monoclinic Tl2Sr2S3 [C2/c, #15]; ML-r2SCAN+rVV10 and r2SCAN; strongest infrared line: 159 cm-1
Ca3Er4O9 [R3]; ML-r2SCAN and HSE06; strongest infrared line: 296 cm-1
hexagonal Na2ZrSi3O9 [P6_3/m, #176]; ML-r²SCAN; strongest infrared line: 956 cm-1
chalcopyrite-type LiPN2; ML-r²SCAN; strongest infrared line: 1023 cm-1
cubic Sr(AsF6)2 [Pm-3m, #221]; ML-r²SCAN; strongest infrared line: 659 cm-1
monoclinic Ca2Mg4Zn3Sb3N3 [C2/m, #12]; ML-r2SCAN+rVV10 and r2SCAN; strongest infrared line: 482 cm-1
orthorhombic Ba2RaCaSb2O [Immm, #71]; ML-r2SCAN+rVV10 and r2SCAN; strongest infrared line: 228 cm-1
cubic Rb2AgGaF6 [Fm-3m, #225]; ML-r2SCAN and HSE06; strongest infrared line: 476 cm-1